* InRb₃P₂ (space group P1̄, No. 2): ML-HSE06 hybrid DFT predicted band gap 1.2 eV
* Zn₂Hg₃Se₄S (space group P2₁, No. 4): ML-HSE06 hybrid DFT predicted band gap 0.9 eV
* PaPS (space group P1̄, No. 2): ML-HSE06 hybrid DFT predicted band gap 0.2 eV
* Sc8Cu3AgAu4O16 (space group C2/m): ML-GW (G₀W₀@HSE06) predicted band gap 3.3 eV
* SrHoGaO4 (space group Cmcm): ML-HSE06 hybrid DFT (remark: 4f levels left out) predicted band gap 4.7 eV
* Mn₃NiAc₄O₁₂ (space group P4/mnc, No. 128): ML-HSE06 hybrid DFT predicted band gap 0.0 eV
* CaNiPaO6 (space group C2/c): ML-HSE06 hybrid DFT predicted band gap 2.5 eV
* Ti₄HfO₁₀ (space group P4̄2₁m, No. 113): ML-HSE06 hybrid DFT predicted band gap 3.7 eV
* KYbB₄H₁₆ (space group C2/c, No. 15): ML-HSE06 hybrid DFT predicted band gap 4.5 eV
* Y6U2Ti (space group C2/m): ML-HSE06 hybrid DFT predicted band gap 0.0 eV
* RbCa2N2O2F7 (space group C2/m): ML-HSE06+D3 predicted band gap 4.7 eV
* Mg4Ag14Hg7Ge7Se24S8 (space group Cc): ML-HSE06 hybrid DFT predicted band gap 1.2 eV
* K3AcBi2O6 (space group P-1): ML-HSE06 hybrid DFT predicted band gap 3.9 eV
* RhPdAl (space group I4mm): ML-HSE06 hybrid DFT predicted band gap 0.0 eV
* Gd₂C₃O₉ (space group I2₁3, No. 199): ML-HSE06 hybrid DFT predicted band gap 7.3 eV
* InSi₄S (space group R3̄m, No. 166): ML-GW (G₀W₀@r2SCAN) predicted band gap 1.4 eV